a-HfO$_2$ with a CoCr metal gate | ML-DFT-r2SCAN (remark: a learned potential made the glass; this method failed a lab check) | effective work function: 4.09 eV
In9Si6O26 in P1 | ML-DFT-HSE06 | estimated band gap: 1.87 eV
Rb$_3$AsTeOS$_2$(010) in Pnma | ML-DFT-r2SCAN | surface energy: 0.19 J/m²
Ca$_3$Sc$_2$Ag$_3$ in Immm | ML-DFT-r2SCAN | estimated band gap: 0.00 eV
BaCaSn$_2$O$_6$(110) in Pmn2$_1$, from the bulk band edges | ML-DFT-HSE06 | ionization energy: 6.62 eV
VPbSe$_3$ bilayer | ML-r2SCAN+rVV10 (remark: this method failed a lab check) | work of separation: 0.375 J/m²
ζ-Fe2N-type W$_2$C (010)/tetragonal TiSb$_2$ (112) stack, lattice match 2 | ML-r2SCAN+rVV10 (remark: this method failed a lab check) | work of separation: 3.21 J/m²
AlN (0001) contacted by WC | ML-DFT-r2SCAN | interface energy: 3.66 J/m²
a-SiO$_2$–SrO–TiO$_2$ (65 mol% SiO$_2$, 31 mol% SrO, 4 mol% TiO$_2$) | ML-DFT-r2SCAN (remark: a learned potential made the glass) | estimated gap with tail states: 3.57 eV
amorphous Hf1O1.71N0.19 on GaAs | ML-r2SCAN with hybrid band edges (remark: a learned potential made the glass; this method failed a lab check) | electron barrier: 1.85 eV
β-Al0.5Ga1.5O3/β-Al1.25In0.25Ga0.5O3 on β-AlGaO3(001) | an ML model of a dielectric-dependent hybrid + SOC (remark: this method failed a lab check) | electron barrier from the first layer into the second: 0.23 eV
B impurity in Rh at T = 600 K | ML-DFT-r2SCAN | free energy of segregation to grain boundaries: -1.18 eV
a-La$_{0.53}$Zr$_{0.47}$O$_{0.69}$N$_{0.69}$ | ML-DFT-r2SCAN (remark: a learned potential made the glass) | static dielectric constant: 27.9
Zn$_2$Sn$_2$SbAs$_3$ in R3 | ML-DFT-r2SCAN | electronic permittivity: 15.5
EuBrCl in Pnma | ML-DFT-r2SCAN | electronic permittivity: 4.09
Al$_{0.75}$Ga$_{0.25}$As–Si$_{0.125}$Ge$_{0.875}$ heterointerface grown on Si(001) | ML-HSE06 + SOC (remark: this method failed a lab check) | electron barrier from the first layer into the second: 0.10 eV
Sc$_3$Mn$_4$(10$\bar{1}$0) in R$\bar{3}$ | ML-DFT-r2SCAN | work function: 3.34 eV
Nb$_3$WMnPuSi$_2$ in C2/m | ML-DFT-r2SCAN | bulk modulus: 167 GPa
AgAlCr$_4$Se$_8$ in F$\bar{4}$3m | ML-DFT-r2SCAN (remark: without LO-TO splitting) | highest zone-center phonon: 333 cm⁻¹
β-Al0.75In0.5Ga0.75O3/β-Al0.75In0.25GaO3 on β-In0.25Ga1.75O3(010) | an ML model of a dielectric-dependent hybrid + SOC (remark: this method failed a lab check) | electron barrier from the first layer into the second: 0.49 eV
a-SiO$_2$–SrO (82 mol% SiO$_2$, 18 mol% SrO) | an ML model of a learned potential | density: 2.64 g/cm³
Cu$_2$Ni$_3$Sb$_5$F$_{25}$ in Cm | ML-r2SCAN+U | electron effective mass: 17.2 electron masses
Nd(HCO$_2$)$_3$ in R3m | ML-r2SCAN+rVV10 (remark: 4f levels left out) | estimated band gap: 4.70 eV
a-HfSiO$_4$ with a Pd$_3$Ta metal gate | ML-DFT-r2SCAN (remark: a learned potential made the glass; this method failed a lab check) | effective work function: 4.57 eV